Rough figures, taken from calculations and perturbed at random.

The ΔE vs. main interface site (As site, In₀.₅Al₀.₅As atomic layer 1) for a substitutional O impurity (As or P site) at the In₀.₅Al₀.₅As/InP(001) interface (1.43×10¹⁴ per cm²), according to approximate r2SCAN, is -0.01 eV.
The approximate HSE06 value of the E_rel (Al site, In₀.₅Al₀.₅As interior, main interface site = 0) for a substitutional Be impurity (Al or In site) at the In₀.₅Al₀.₅As/InP(001) interface (1.43×10¹⁴ per cm²) is 0.03 eV.
What does approximate HSE06 give for the dopant energy on the As lattice site in the second AlAs atomic layer from the interface, relative to the primary interface site of O replacing As at the interface between AlAs and the GaAs(001) substrate (1.56×10¹⁴ per cm²) (remark: a nearly equal site gives another shift)? 0.0 eV.
For substitutional Be on Ge or Si sites at the Si₀.₅Ge₀.₅/Si(110) interface (1.19×10¹⁴ per cm²) (remark: the alloy is an ordered stand-in), the approximate r2SCAN energy at the substitutional site in the third Si atomic layer relative to the main interface site is 0.56 eV.
This section concerns C in place of Sb at the interface of InAs on GaSb(001) (1.33×10¹⁴ per cm²), whose E_rel (Sb site, GaSb interior, main interface site = 0) in approximate r2SCAN is 0.12 eV.
